Estimated by a model fitted to DFT

Pt2Si3(0001) (P63/mmc) grown on WSe2(0001) (P63/mmc) by estimated r²SCAN+rVV10 (remark: this method failed a lab check: work of separation) => interface separation energy 0.73 J/m^2
I-42d ZnSnSb2(110) on C2/m Ga4GeO8(001) by estimated r²SCAN+rVV10 => interface separation energy 0.91 J/m^2
IrO2(100) (P42/mnm) grown on YAlO3(001) (Pnma) by estimated r²SCAN+rVV10 (remark: this method failed a lab check: work of separation) => interface separation energy 3.46 J/m^2
Ir(111) on Si3N4(0001) (β-silicon nitride structure) by estimated r²SCAN+rVV10 (remark: this method failed its lab check) => work of interfacial separation per unit area 2.88 J/m^2
Nb(110) (Im-3m) grown on V3S(110) (I-42m) by estimated r²SCAN+rVV10 => interface separation energy 3.89 J/m^2
Ta(110)/B-ended MgB2(0001) interface by estimated r²SCAN+rVV10 (remark: this method has passed no lab check, and failed one on pairs that react) => work of interfacial separation per unit area 7.63 J/m^2
Bi2GeO5(100) (Cmc21) grown on MgGeN2(010) (Pna21) by estimated r²SCAN+rVV10 => interface separation energy 2.65 J/m^2
Li2Se(110) (Fm-3m) grown on Sr2SnS4(100) (Ama2) by estimated r²SCAN+rVV10 => interface separation energy 0.63 J/m^2
Pt(100) (Fm-3m) grown on PaAs(100) (Fm-3m) by estimated r²SCAN+rVV10 => interface separation energy 4.47 J/m^2
Cd(0001) on C(111) (diamond structure) by estimated r²SCAN+rVV10 (remark: this method failed its lab check) => work of interfacial separation per unit area 0.58 J/m^2
Ti2O(01-11) (P-3m1) grown on Li(110) (Im-3m) by estimated r²SCAN+rVV10 => interface separation energy 1.52 J/m^2
SiTe2(10-10) (P-3m1) grown on Zn2V2O7(110) (C2/m) by estimated r²SCAN+rVV10 (remark: this method failed a lab check: work of separation) => interface separation energy 0.34 J/m^2
Ti3AlN(110) (Pm-3m) grown on LaRh(111) (Cmcm) by estimated r²SCAN+rVV10 => interface separation energy 3.15 J/m^2
CuS2(110) (Pa-3) grown on BP(110) (F-43m) by estimated r²SCAN+rVV10 (remark: this method failed a lab check: work of separation) => interface separation energy 1.39 J/m^2
Al(111)/Mo2C(110) interface by estimated r²SCAN+rVV10 (remark: this method has passed no lab check, and failed one on pairs that react) => work of interfacial separation per unit area 3.78 J/m^2
Im-3m Fe(110) on Fd-3m YNi2(110) by estimated r²SCAN+rVV10 => interface separation energy 3.95 J/m^2
LiPd(10-11) (P-6m2) grown on Ti(10-11) (P63/mmc) by estimated r²SCAN+rVV10 => interface separation energy 3.3 J/m^2
Fm-3m SrS(100) on P-421m BaS3(100) by estimated r²SCAN+rVV10 => interface separation energy 0.44 J/m^2
LuIr2(100) (Fd-3m) grown on Ca4Sb2O(001) (I4/mmm) by estimated r²SCAN+rVV10 (remark: this method failed a lab check: work of separation) => interface separation energy 1.79 J/m^2
Ti8C5(0001) (R-3m) grown on PtTe(0001) (R-3m) by estimated r²SCAN+rVV10 => interface separation energy 2.79 J/m^2
R-3m LiPb(01-12) on P63mc AlN(11-20) by estimated r²SCAN+rVV10 (remark: this method failed a lab check: work of separation) => interface separation energy 0.95 J/m^2
PtTe2(0001) (P-3m1) grown on Bi2Ru2O7(111) (Fd-3m) by estimated r²SCAN+rVV10 => interface separation energy 0.67 J/m^2
Ta2Ni(101) (I4/mcm) grown on Pd2B(010) (Pnnm) by estimated r²SCAN+rVV10 => interface separation energy 4.55 J/m^2
Ba3SnO(100) (Pm-3m) grown on Na(100) (Im-3m) by estimated r²SCAN+rVV10 => interface separation energy 0.71 J/m^2
Ru(0001) (P63/mmc) grown on LiI(100) (Fm-3m) by estimated r²SCAN+rVV10 (remark: this method failed a lab check: work of separation) => interface separation energy 0.72 J/m^2
RuO2(100) (P42/mnm) grown on CaMg2Sb2(0001) (P-3m1) by estimated r²SCAN+rVV10 (remark: this method failed a lab check: work of separation) => interface separation energy 1.69 J/m^2
CuAl2(110) (I4/mcm) grown on Pt3Si(11-1) (C2/m) by estimated r²SCAN+rVV10 => interface separation energy 3.75 J/m^2
C(100) (Fd-3m) grown on Ca3Ti2O7(100) (Cmc21) by estimated r²SCAN+rVV10 => interface separation energy 2.02 J/m^2
Pm-3n V3Ge(111) on P-3m1 Ag2BaS2(0001) by estimated r²SCAN+rVV10 (remark: this method failed a lab check: work of separation) => interface separation energy 2.24 J/m^2
Mo(111) (Im-3m) grown on MgAu(100) (Pm-3m) by estimated r²SCAN+rVV10 => interface separation energy 3.12 J/m^2
BaNbO3(100) (Pm-3m) grown on MgO(100) (Fm-3m) by estimated r²SCAN+rVV10 (remark: this method failed a lab check: work of separation) => interface separation energy 2.14 J/m^2
Cu(110) (Fm-3m) grown on K2PdCl4(100) (P4/mmm) by estimated r²SCAN+rVV10 (remark: this method failed a lab check: work of separation) => interface separation energy 0.75 J/m^2